Zn2SiSnAs2P2 in #46 by ML-r2SCAN and r2SCAN+rVV10 -> high-frequency dielectric constant ε∞ 11.0
TiNb2O7 (titanium niobium oxide) in #159 by ML-HSE06, on the structure from r2SCAN -> high-frequency dielectric constant ε∞ 4.90
Bi2ZnMn2O8(OH)2 in #14 by ML-PBEsol+U, on the structure from r2SCAN+U -> high-frequency dielectric constant ε∞ 6.61
Li2BaGeSe2S2 in #5 by ML-r2SCAN and r2SCAN+rVV10 -> high-frequency dielectric constant ε∞ 4.79
Rb4Bi12Se15S5 in #55 by ML-DFT (r2SCAN) -> r2SCAN electronic dielectric constant 10.8
CaMn2V2O8 in #12 by ML-hybrid DFT (HSE06) -> high-frequency dielectric constant ε∞ 4.06
Mg2Al4OsSeO12 in #15 by ML-hybrid DFT (HSE06) -> high-frequency dielectric constant ε∞ 3.85
CaZr4O9 in C2/m by ML-DFT (r2SCAN) -> high-frequency dielectric constant ε∞ 4.40
Mg2Ge2As3Sb in #5 by ML-HSEsol -> high-frequency dielectric constant ε∞ 10.5
Sm2O3 in P31c by ML-r2SCANh -> high-frequency dielectric constant ε∞ 4.10
K2NaZn3Bi7F42 in #14 by ML-hybrid DFT (HSE06) -> high-frequency dielectric constant ε∞ 2.27
Na2ZnO4 in #88 by ML-DFT (r2SCAN) -> r2SCAN electronic dielectric constant 2.93